Lu₄CaNaRbO₈ (Cmc2₁, #36) by ML-r2SCAN => square of the maximum thickness-mode electromechanical coupling factor 0.3 %
Ga₂SiS (I4̄2d, #122), Sn dopant on a Ga site by ML-r2SCAN with HSE06 band edges (remark: further charges may be stable) => charge-state transition level (+/0) under the CBM 0.4 eV
ZnGa₂O₄(111) with a BAs(110) overlayer by ML-r2SCAN+rVV10 => minimum interfacial distance 1.5 Å
GdNa₂CsBr₆ (R3, #146) by ML-r2SCAN+rVV10 => separation of the two highest valence bands in the VBM spin channel 0.01 eV
PtPd₁₄Ni (P4̄2m, #111) by ML-r2SCAN => maximum plasma frequency 5.4 eV
TlPaCa₂LiGeS₇ (C2, #5) by ML-r2SCAN+rVV10 and r2SCAN => square of the maximum thickness-mode electromechanical coupling factor 4.7 %
LuKGeS₃ (P2₁/m, #11) by ML-r2SCAN => vibrational Helmholtz free energy at 1000 K -400 meV per atom
Dy7V16B2O40 (P-1) by ML-r2SCAN+U => V/N 11 A^3/atom
Pd₃AuZr₂ (P4mm, #99) by ML-r2SCAN => V/N 18 A^3/atom
TiSrO₄ (I4₁/a, #88) by ML-PBEsol+U => birefringence 0.12
UCrO₄ (Pbcn, #60) by ML-r2SCAN+U => separation of the two highest valence bands in the VBM spin channel 0.00 eV
CdZn₂O₃ (P3̄m1, #164) by ML-HSE06 => optical refractive index 2.2
Sn26H22P4O2 (P-1) by ML-r2SCAN+SOC => valence-band spin-splitting constant 0.000 eV Å
Au₂SrP₄ (Fddd, #70) by ML-r2SCAN => shear sound velocity 1.5 km/s
AsPH4O12 (P21/c) by ML-r2SCAN+rVV10 shifted to the HSE06 gap => E_onset (direct absorption, α = 1/μm) 6.5 eV
AlAg₂Sr₂ (C2/m, #12) by ML-r2SCAN => formation enthalpy with spin-orbit coupling -0.3 eV per atom
(NO2)2Zr4(NO3)(PO4)2(OH)F10 (P1) by ML-HSEsol => ρ 2.7 g/cm^3
K3Fe2F9 (P63/mmc) by ML-r2SCAN+U => vibrational Helmholtz free energy at 298 K -1 meV per atom
LiUO3Br (Imma) by ML-r2SCAN => E_coh 5.6 eV per atom
Al₃Pd₄Ge (R3, #146) by ML-r2SCAN => free-carrier plasma energy without interband screening 4.5 eV
Y3AuSe6 (P-1) by ML-r2SCAN+rVV10 => estimated Eg (with SOC) 0.6 eV
Ca₃Si₂O₇ (I4̄3m, #217) by ML-r2SCAN => maximum thickness-shear electromechanical coupling coefficient k² 4 %
K₃RbBr₄ (Cmmm, #65) by ML-r2SCAN+SOC => CB spin splitting 0 meV
Ca2GaNbO6 (C2/m) by ML-r2SCAN => hole effective mass along [001] 1.5 mₑ